# ML estimates for real and hypothetical materials (not first-principles results)

With ML-r²SCAN, we obtain for Pt in Ti at 700 K a Gibbs energy of GB segregation of -0.4 eV. With ML-r²SCAN, we obtain for Cu with Bi in solid solution (500 K) a Gibbs energy of GB segregation of -1.0 eV. With ML-r²SCAN, we obtain for Ni with Ca in solid solution (600 K) a Gibbs energy of GB segregation of -1.6 eV. Calculations on Al with V in solid solution (600 K) with ML-r²SCAN yield a Gibbs energy of GB segregation of -0.2 eV. Calculations on Rh in Cu at 600 K with ML-r²SCAN yield a Gibbs energy of GB segregation of -0.1 eV. With ML-r²SCAN, we obtain for Nb in Mo at 400 K a Gibbs energy of GB segregation of -0.2 eV. With ML-r²SCAN, we obtain for Mg in Al at 900 K a Gibbs energy of GB segregation of -0.3 eV. With ML-r²SCAN, we obtain for Ag with H in solid solution (450 K) a Gibbs energy of GB segregation of 0.0 eV. With ML-r²SCAN, we obtain for Co with Ru in solid solution (900 K) a Gibbs energy of GB segregation of -0.2 eV. Calculations on V in Co at 700 K with ML-r²SCAN yield a Gibbs energy of GB segregation of -0.2 eV. With ML-r²SCAN, we obtain for Pt with Cr in solid solution (700 K) a Gibbs energy of GB segregation of 0.1 eV. With ML-r²SCAN, we obtain for W with Tl in solid solution (700 K) a Gibbs energy of GB segregation of -1.9 eV. Calculations on Ni in Ti at 400 K with ML-r²SCAN yield a Gibbs energy of GB segregation of -0.6 eV. With ML-r²SCAN, we obtain for Mo with Br in solid solution (400 K) a Gibbs energy of GB segregation of -1.8 eV. Calculations on Cu with In in solid solution (850 K) with ML-r²SCAN yield a Gibbs energy of GB segregation of -0.5 eV. Calculations on Ti with Tc in solid solution (550 K) with ML-r²SCAN yield a Gibbs energy of GB segregation of -0.4 eV.